Estimates, from a fitted model

For each compound: ML-estimated index of refraction; ML-estimated incompressibility [GPa]
BaCl₂(Ag₂O)₂ 2.16 46.3
Sb₃Te₃Xe₂Br₉F₂₂ 1.69 12.1
H8PbN2Cl6 1.78 16.4
FeSi₂HO₆ 1.77 76
KSr2BO3F2 1.56 56
MnO1.98Te0.02 2.91 206
Ge₂H₄NF₉ 1.40 19.4
LiAuBr4 2.32 14.6
BaNd2Bi2O7 2.31 80
ScN₀.₉₈Al₀.₀₂ 3.21 222
CaMnGaRuO₆ 2.40 158
DyTi₂FeO₇ 2.35 185
MnI2H12O6 1.66 19.8
Sr₀.₀₅₆Hf₀.₀₅₆Al₀.₈₈₈N₀.₄P₀.₆ 2.80 99
F4RbTm 1.43 47.7
KGaBe₂O₃F₂ 1.54 55